Estimates for ideal, clean interfaces

Task: estimate the ML-r2SCAN+rVV10 result for a bcc Nb(110)/trigonal ThCu2P2(0001) junction (remark: this method failed a lab check: work of separation).
Answer: W_sep 2.98 J m⁻²

Task: estimate the ML-r2SCAN+rVV10 result for a rhombohedral Ti8C5(01-15)/bcc Na(111) junction.
Answer: W_sep 1.14 J m⁻²

Task: estimate the ML-r2SCAN+rVV10 result for an orthorhombic Pt3Ge2(001)/cubic AcH2(111) junction.
Answer: W_sep 1.88 J m⁻²

Task: estimate the ML-r2SCAN+rVV10 result for a hexagonal TiSe(10-10)/tetragonal WO3(001) junction (remark: this method failed a lab check: work of separation).
Answer: W_sep 0.92 J m⁻²

Q: What does ML-r2SCAN+rVV10 give for an orthorhombic ScGe(001)/cubic CeO2(111) junction (remark: this method failed a lab check: work of separation)?
A: The W_sep is 1.77 J m⁻².

Q: What does ML-r2SCAN+rVV10 give for an orthorhombic Sr2SnS4(100)/rhombohedral NdAlO3(10-14) junction?
A: The W_sep is 0.66 J m⁻².

Q: What does ML-r2SCAN+rVV10 give for a trigonal TiSe2(0001)/L-Mg2NF(001) junction (remark: this method failed a lab check: work of separation)?
A: The W_sep is 0.57 J m⁻².

Q: What does ML-r2SCAN+rVV10 give for a C15 ScNi2(111)/rhombohedral ScCl3(0001) junction (remark: this method failed a lab check: work of separation)?
A: The W_sep is 0.71 J m⁻².

Task: estimate the ML-r2SCAN+rVV10 result for a hexagonal Pt2Si3(0001)/orthorhombic Ag2SO4(111) junction (remark: this method failed a lab check: work of separation).
Answer: W_sep 1.46 J m⁻²

Task: estimate the ML-r2SCAN+rVV10 result for Cmcm SrSn(010) on C2/c LiTa3O8(110) (remark: this method failed a lab check: work of separation).
Answer: W_sep 0.97 J m⁻²

Task: estimate the ML-r2SCAN+rVV10 result for Ni(001)/LaGaO3(120) (remark: this method failed a lab check: a work of adhesion's change between two substrates).
Answer: W_sep 1.81 J m⁻²

Q: What does ML-r2SCAN+rVV10 give for Sb(0001) on TaN-ended Ta2N(10−11) (ε-Fe2N structure) (remark: this method has passed no lab check, and failed one on pairs that react)?
A: The W_sep is 1.48 J m⁻².

Task: estimate the ML-r2SCAN+rVV10 result for a tetragonal MoO2(001)/cubic TbHg(100) junction.
Answer: W_sep 3.76 J m⁻²

Q: What does ML-r2SCAN+rVV10 give for a L10 NbIr(110)/cubic TiCoSb(110) junction (remark: this method failed a lab check: work of separation)?
A: The W_sep is 4.06 J m⁻².

Task: estimate the ML-r2SCAN+rVV10 result for Fm-3m NaBr(110) on R-3m SrZrN2(10-14).
Answer: W_sep 0.44 J m⁻²

Q: What does ML-r2SCAN+rVV10 give for Na(110) on Sn-ended Ti2SnC(0001) (211 MAX structure) (remark: this method has passed no lab check, and failed one on pairs that react)?
A: The W_sep is 1.4 J m⁻².